Surrogate-model predictions

[surrogate r2SCAN+rVV10] film of NiAs(10-11) on Rh(111): interface separation energy = 3.5 J m⁻²
[surrogate r2SCAN+rVV10] film of As(0001) on MoP(10-11): interface separation energy = 1.6 J m⁻²
[surrogate r2SCAN+rVV10] film of tetragonal MoO2(101) on SrCO3(100) (remark: this method failed a lab check: work of separation): interface separation energy = 1.3 J m⁻²
[surrogate r2SCAN+rVV10] film of NiSb2(101) on TiN(100): interface separation energy = 1 J m⁻²
[surrogate r2SCAN+rVV10] film of Ru5Si3(110) on HgCdTe2(100) [zincblende (110)] (remark: this method failed a lab check: work of separation): interface separation energy = 2 J m⁻²
[surrogate r2SCAN+rVV10] P4/nmm ZrSiSe(001) on P6/mmm NbB2(11-20): interface separation energy = 0.8 J m⁻²
[surrogate r2SCAN+rVV10] film of MgAu(111) on NbB2(10-11): interface separation energy = 1.9 J m⁻²
[surrogate r2SCAN+rVV10] film of Mo(111) on Ir3Si(001): interface separation energy = 5.2 J m⁻²
[surrogate r2SCAN+rVV10] P4/mbm V3B2(110) on F-43m TiCoSb(110) (remark: this method failed a lab check: work of separation): interface separation energy = 4.3 J m⁻²
[surrogate r2SCAN+rVV10] film of Ra(110) on FeNi3(100): interface separation energy = 2 J m⁻²
[surrogate r2SCAN+rVV10] film of SrHg(110) on Ba3P2O8(0001) (remark: this method failed a lab check: work of separation): interface separation energy = 0.5 J m⁻²
[surrogate r2SCAN+rVV10] In(101) coating on MgF2(100) (remark: this method failed a lab check: a work of adhesion's change between two substrates): work of interfacial separation per unit area = 0.3 J m⁻²
[surrogate r2SCAN+rVV10] Pd(111) coating on N-terminated Ti3AlN(001) (remark: this method has passed no lab check, and failed one on pairs that react): work of interfacial separation per unit area = 4.1 J m⁻²
[surrogate r2SCAN+rVV10] film of VIr3(100) on Sr3Ti2O7(001) (remark: this method failed a lab check: work of separation): interface separation energy = 2.2 J m⁻²
[surrogate r2SCAN+rVV10] film of Co2MnAl(100) on Mo2B(001): interface separation energy = 5.6 J m⁻²
[surrogate r2SCAN+rVV10] film of LaRu2(110) on LiI(110) (remark: this method failed a lab check: work of separation): interface separation energy = 0.9 J m⁻²
[surrogate r2SCAN+rVV10] film of TaIrTe4(001) on YbHg(100): interface separation energy = 1.5 J m⁻²
[surrogate r2SCAN+rVV10] Cmcm V2B3(010) on P-62m TaN(11-20): interface separation energy = 5.5 J m⁻²
[surrogate r2SCAN+rVV10] film of BAs(111)A on CrI3(0001): interface separation energy = 0.4 J m⁻²
[surrogate r2SCAN+rVV10] film of Ti(0001) on LiZn(100): interface separation energy = 2.5 J m⁻²
[surrogate r2SCAN+rVV10] film of BaMoO3(100) on MoN(10-10): interface separation energy = 3.4 J m⁻²
[surrogate r2SCAN+rVV10] I-4 Ni3P(110) on P63/mmc Cr2AlC(10-10): interface separation energy = 2.1 J m⁻²
[surrogate r2SCAN+rVV10] film of NbSb2(20-1) on CrB(010): interface separation energy = 3 J m⁻²
[surrogate r2SCAN+rVV10] film of Hf(0001) on WC(11-20): interface separation energy = 5 J m⁻²